Note: every value here is a machine-learned estimate of the named method's result; none was calculated or measured. Some random noise has been added.

System: interstitial tungsten located at the silicon(111)/tantalum diboride boundary (remark: an idealized interface); functional: surrogate r2SCAN; interfacial segregation energy (energy at the preferred interface site, taking the semiconductor interior as zero): -2.0 eV.
The surrogate HSE06 result for the Eb (> 0 is attractive) for neutral defects of Hf on In's site next to Y on In's site in bixbyite In2O3 (Ia-3) is 0.4 eV.
Note on Mg on Hf's site next to interstitial Na in HfSiO4 (I41/amd): binding energy Eb (isolated defects minus complex) for neutral defects with surrogate HSE06 is about 6.59 eV.
This section concerns tungsten(110)/lanthanum phosphate (010) with an amount of nitrogen equivalent to 0.50 ML between film and substrate (remark: this method failed a lab check: a work of adhesion's change between two substrates), whose relaxed work of separation in surrogate r2SCAN+rVV10 is 0.92 J/m2.
The interface segregation energy (referenced to the dopant inside the semiconductor, negative if the best interface site attracts it) that surrogate r2SCAN assigns to aluminum on a host lattice site placed at the zirconium disilicide-on-SiGe(100) interface (remark: an idealized interface) is -0.94 eV.
The separation energy per unit area (after relaxation, impurity kept on the side that minimizes the energy) that surrogate r2SCAN+rVV10 assigns to the ruthenium(0001)/B-terminated niobium diboride (0001) junction incorporating 0.56 ML of chlorine (remark: this method has passed no lab check, and failed one on pairs that react) is 0.4 J/m2.
Entry for vanadium at an interstitial site attached to a vacancy with four Be on neighbouring lattice sites in diamond cubic Si (Fd3̄m): surrogate HSE06 interstitial binding energy (relative to the existing neutral cluster and a distant neutral interstitial, positive if bound) = about 2.6 eV.
For the Sc_i defect at the buried interface of Y₅Ge₃ (Mn5Si3 type)-covered silicon(111) (remark: an idealized interface), the interface segregation energy expected from surrogate r2SCAN is about -1.2 eV.
For the Be_Si substitutional defect at the boundary between silicon(111) and a film of Au₃Zn (relaxed from COD 1510522) (remark: an idealized interface), we find the surrogate r2SCAN interface segregation energy (referenced to the dopant inside the semiconductor, negative if the best interface site attracts it) to be -1.0 eV.
The entry for the vacancy-dopant cluster Sn2Ga2V in diamond cubic Si (Fd-3m) records the surrogate HSE06 total neutral-cluster binding energy as about 4.7 eV.
Based on surrogate HSE06, the pairing energy (neutral defects, positive if bound) for a complex of an oxygen vacancy and tantalum at an interstitial site in zirconium silicate (I4_1/amd) is estimated at 2.8 eV.
The surrogate r2SCAN+rVV10 film-substrate work of separation (including relaxation, with the impurity remaining on the surface where it is more stable) for titanium(0001) on Ga-terminated Ti₂GaC(0001) with carbon at 5.3 atoms per nm² where the two meet (remark: this method has passed no lab check, and failed one on pairs that react) is 3.88 J/m2.
